Machine-learning estimates, not calculations

Formula, Functional, Remark, Work of separation [J m-2]
film of hexagonal YCu5 (0001) on trigonal CaI2 (0001), surrogate r²SCAN+rVV10, this method failed a lab check: work of separation, 0.3
Cmcm V2B3(010) on F-43m SiC(100), surrogate r²SCAN+rVV10, this method failed a lab check: work of separation, 5.8
interface between In (101) and MgTiO3 (0001) (ilmenite structure), surrogate r²SCAN+rVV10, this method failed a lab check: a work of adhesion's change between two substrates, 0.58
Pnma BaCl2(001) on R-3m RbErS2(0001), surrogate r²SCAN+rVV10, -, 0.25
film of trigonal PtSe2 (0001) on CaF2-type NiSi2 (111), surrogate r²SCAN+rVV10, -, 1.04
P42/mnm IrO2(100) on P-31c Ti6O(0001), surrogate r²SCAN+rVV10, -, 7.08
film of NiAs-type RhTe (10-11) on orthorhombic CuSe2 (010), surrogate r²SCAN+rVV10, -, 1.21
P63mc AlN(10-10) on P42/mnm Bi2MgO6(100), surrogate r²SCAN+rVV10, -, 2.8
film of Chevrel-phase Mo3Te4 (10-11) on hexagonal Ti3Se4 (10-10), surrogate r²SCAN+rVV10, -, 1.11
R3m NiS(02-21) on P4/mbm Hf3Si2(100), surrogate r²SCAN+rVV10, -, 3.49
Im-3m Nb(100) on Pbca PdSe2(001), surrogate r²SCAN+rVV10, this method failed a lab check: work of separation, 3.53
film of NaCl-type TbAs (100) on L12-ordered CuAu3 (110), surrogate r²SCAN+rVV10, -, 1.75
film of hexagonal YSi2 (11-20) on tetragonal BaS3 (001), surrogate r²SCAN+rVV10, this method failed a lab check: work of separation, 0.97
film of cubic ZrMo2 (100) on rhombohedral InF3 (10-14), surrogate r²SCAN+rVV10, this method failed a lab check: work of separation, 3.33
Pd(111) on RuO2(101) (rutile structure), surrogate r²SCAN+rVV10, "this method has passed no lab check, and failed one on pairs that react", 2.07
interface between NiAl (110) and Ti-terminated Ti2GaC (0001) (211 MAX structure), surrogate r²SCAN+rVV10, "this method has passed no lab check, and failed one on pairs that react", 4.21
film of chalcopyrite CuInTe2 (001) on anti-Ruddlesden-Popper Na4OI2 (001), surrogate r²SCAN+rVV10, -, 0.19
Os(0001) on SnO2-ended BaSnO3(001) (cubic perovskite structure), surrogate r²SCAN+rVV10, this method failed a lab check: a work of adhesion's change between two substrates, 2.29
film of monoclinic Pd5B2 (100) on orthorhombic Si2N2O (110), surrogate r²SCAN+rVV10, this method failed a lab check: work of separation, 2.5
film of cubic MgTe2 (110) on cubic Li2S (110), surrogate r²SCAN+rVV10, -, 0.52
film of tetragonal Nb5Si3 (101) on orthorhombic RuP2 (010), surrogate r²SCAN+rVV10, this method failed a lab check: work of separation, 3.61
film of cubic Co2MnSi (111) on orthorhombic RuB2 (100), surrogate r²SCAN+rVV10, -, 3.99
Cmcm CrB(010) on C2/m CuAl(11-2), surrogate r²SCAN+rVV10, -, 3.93
film of cubic NdSe (100) on β-Co (111), surrogate r²SCAN+rVV10, -, 2.17